Rough figures, taken from calculations and perturbed at random.

For a system consisting of nickel hopping between interstitial positions in GaN (P63mc, no. 186, wurtzite, q = 0), the approximate DFT (r2SCAN) upper bound on the migration barrier (in all three dimensions) is about 2.12 eV.
System: a pair made of a phosphorus-site vacancy and cadmium at the gallium position in zinc-blende GaP (F-43m, no. 216); functional: approximate hybrid DFT (HSE06); metastable transition level above valence band (+2/+1): 0.80 eV.
Approximate DFT (r2SCAN) predicts the metastable transition level above valence band (+4/+3) for a pair made of an oxygen-site vacancy and carbon at the oxygen position in cubic In2O3 (remark: the host may rearrange around C_O–v_O(+4)) to be 1.8 eV.
Method: approximate r2SCAN+rVV10 with HSE06 band edges; property: valence offset (film less substrate); structure: F-43m GaSb(110) on Fm-3m KI(110); value: about 2.28 eV.
System: the palladium–vacancy pair moving on the silver sublattice in Ag (Fm-3m, no. 225, fcc); functional: approximate DFT (r2SCAN); solute-vacancy binding energy (positive if they attract): about 0.07 eV.
Modelling S replacing As or P at the interface of In0.5Ga0.5P grown on GaAs(001) (0.78·10¹⁴ at./cm²) with approximate DFT (r2SCAN), one finds that the segregation energy (from the interior of GaAs) is about -0.2 eV.
